Values estimated by a neural network for possibly hypothetical materials (not first-principles results).

1. TlAc(SeO$_{3}$)$_{2}$ [P2$_{1}$]: ML-r2SCAN meta-GGA incompressibility 36.2 GPa
2. amorphous gallium-antimony-tellurium-sulfur (16 at.% Ga, 8 at.% Sb, 34 at.% Te and 42 at.% S): ML-r2SCAN with HSE06's shift (remark: a learned potential made the glass; this method failed a lab check) estimated Tauc gap energy E$_{T}$ 0.78 eV
3. GaPO$_{4}$(01$\bar{1}$2) (berlinite type) covered by Sr(111): ML-r2SCAN+rVV10 with HSE06 band edges electron injection barrier 1.67 eV
4. FeAsO$_{3}$ [R$\bar{3}$]: ML-r2SCAN+U and HSE06 static dielectric constant ε$_{0}$ 9.6
5. Rb3Re2PCl10 [I4/mmm]: ML-r2SCAN+rVV10 average electron effective mass 3.8 mₑ
6. Ga$_{2}$S$_{3}$ [C2/m], S vacancy migration, ion charge: -2, path: the easiest: ML-r2SCAN+rVV10 on a learned potential's paths migration barrier 1.11 eV
7. MgIn$_{2}$Se$_{4}$ [P$\bar{1}$]: ML-r2SCAN+rVV10 estimated electronic band gap 1.38 eV
8. Zr$_{3}$Co$_{11}$Si$_{4}$Ni$_{6}$ [P4$_{1}$2$_{1}$2], (201) facet: ML-r2SCAN meta-GGA workfunction 4.38 eV
9. K$_{2}$AuGa [R3m], (11$\bar{2}$0) facet: ML-r2SCAN meta-GGA workfunction 2.41 eV
10. Rb$_{2}$RuO$_{4}$ [P2$_{1}$/c], (11$\bar{3}$) facet: ML-r2SCAN meta-GGA surface formation energy 0.27 J/m2
11. SrAl$_{4}$ [I4/mmm], (100) facet: ML-r2SCAN+rVV10 workfunction 3.74 eV
12. HgCdTe2 [Pbcn]: ML-r2SCANh static dielectric constant ε$_{0}$ 13.0